Machine-learning estimates, not calculations

Calculations on a niobium carbide (100)/palladium monotelluride (0001) stack with estimated r2SCAN+rVV10 yield a work of separation of 1.9 J m⁻². Calculations on an AuZn(111)/Sr$_2$PdO$_3$(101) stack with estimated r2SCAN+rVV10 (remark: this method failed a lab check: work of separation) yield a work of separation of 1.3 J m⁻². Calculations on P212121 BeO2H2(011) on I4/mcm Ba3TiS5(001) with estimated r2SCAN+rVV10 yield a work of separation of 0.8 J m⁻². With estimated r2SCAN+rVV10, we obtain for a tantalum hemicarbide (01-11)/PtGeSe(010) stack (remark: this method failed a lab check: work of separation) a work of separation of 2 J m⁻². Calculations on a Ti$_2$InN(0001)/sodium phosphide (0001) stack with estimated r2SCAN+rVV10 (remark: this method failed a lab check: work of separation) yield a work of separation of 0.8 J m⁻². Calculations on a copper(111)/molybdenum diboride (01−12) (rhombohedral molybdenum diboride structure) stack with estimated r2SCAN+rVV10 (remark: this method has passed no lab check, and failed one on pairs that react) yield a work of separation of 3.2 J m⁻². Calculations on a scandium trialuminide (111)/YCu$_5$(10-10) stack with estimated r2SCAN+rVV10 yield a work of separation of 2.7 J m⁻². Calculations on a titanium dioxide (112) (I4$_1$/amd)/Bi$_2$TeO$_5$(100) stack with estimated r2SCAN+rVV10 yield a work of separation of 0.5 J m⁻². Calculations on a RbTbSe$_2$(0001)/indium monoselenide (0001) (P6$_3$/mmc) stack with estimated r2SCAN+rVV10 yield a work of separation of 0.2 J m⁻². Calculations on an aluminum diboride (10-11)/ScNi$_2$(111) stack with estimated r2SCAN+rVV10 yield a work of separation of 4.1 J m⁻². Calculations on a strontium bismuth tantalate (100)/RuGe(100) stack with estimated r2SCAN+rVV10 yield a work of separation of 1.4 J m⁻². Calculations on an iridium(111)/aluminum phosphate (10-10) stack with estimated r2SCAN+rVV10 (remark: this method failed a lab check: work of separation) yield a work of separation of 1 J m⁻². With estimated r2SCAN+rVV10, we obtain for a vanadium(110)/calcium fluoride (110) (fluorite structure) stack (remark: this method failed a lab check: a work of adhesion's change between two substrates) a work of separation of 0.7 J m⁻². Calculations on a Zr$_5$Ge$_3$(0001)/Cs$_2$Se$_3$(110) stack with estimated r2SCAN+rVV10 (remark: this method failed a lab check: work of separation) yield a work of separation of 2.2 J m⁻². Calculations on Bi(0001) on Ti-ended Ti2SnC(0001) (211 MAX structure) with estimated r2SCAN+rVV10 (remark: this method has passed no lab check, and failed one on pairs that react) yield a work of separation of 1.8 J m⁻². Calculations on a lithium hydroxide (001)/Sr$_2$SnS$_4$(010) stack with estimated r2SCAN+rVV10 yield a work of separation of 0.5 J m⁻². Calculations on P-421m AgYTe2(001) on Fm-3m K2PtCl6(100) with estimated r2SCAN+rVV10 yield a work of separation of 0.4 J m⁻². With estimated r2SCAN+rVV10, we obtain for P63/mmc C(0001) on P-3m1 Ag2F(10-10) a work of separation of 0.4 J m⁻². Calculations on a tetragonal barium titanate (100)/aluminum phosphide (100) stack with estimated r2SCAN+rVV10 yield a work of separation of 1.9 J m⁻². With estimated r2SCAN+rVV10, we obtain for a Nb$_2$AlC(0001)/SrTa$_4$O$_{11}$(11-20) stack (remark: this method failed a lab check: work of separation) a work of separation of 2.2 J m⁻². With estimated r2SCAN+rVV10, we obtain for Im-3 IrAs3(100) on C2/m Ga2O3(100) a work of separation of 0.3 J m⁻². Calculations on a samarium(0001)/TiRu(110) stack with estimated r2SCAN+rVV10 yield a work of separation of 3.3 J m⁻². Calculations on a bismuth dioxide (100)/cubic zinc sulfide (110) stack with estimated r2SCAN+rVV10 yield a work of separation of 0.5 J m⁻². Calculations on a bismuth oxide (10-1)/arsenic telluride (001) stack with estimated r2SCAN+rVV10 yield a work of separation of 0.3 J m⁻².